Values estimated by a neural network for possibly hypothetical materials (not calculations).

## C2/m TaAs2(20-1) on I-42m Zr3GeO8(001)
ML-r2SCAN+rVV10 with HSE06 band edges results
remark: this method failed a lab check
electron barrier: 1.58 eV

## amorphous MgO/Ta₂O₅-doped SiO₂ (15.3 mol% MgO and 2 mol% Ta₂O₅)
ML-hybrid DFT (HSE06) results
remark: a learned potential made the glass
estimated gap with tail states: 5.46 eV

## HfAl6Ga2Si4W (Pmmn)
ML-DFT (r2SCAN) results
shear modulus: 84 GPa

## amorphous Na₂O/TiO₂-doped SiO₂ (13 mol% Na₂O and 10.2 mol% TiO₂)
ML-r2SCAN+rVV10 results
remark: a learned potential made the glass
Young's modulus: 56 GPa

## RaPdS (Cmcm)
ML-hybrid DFT (HSE06) results
estimated band gap: 0.99 eV

## (010) Sb₂MgMnO₆ surface (P2₁/c, no. 14), from the bulk band edges
ML-hybrid DFT (HSE06) results
ionization potential: 6.10 eV

## strontium zirconium tantalum oxide (Sr₂ZrTaO₆) (P2₁/c, no. 14)
ML-DFT (r2SCAN) results
formation energy: -3.35 eV/atom

## Au2GeS3 (Cmc21)
ML-r2SCAN+rVV10 results
electron effective mass: 0.49 m_e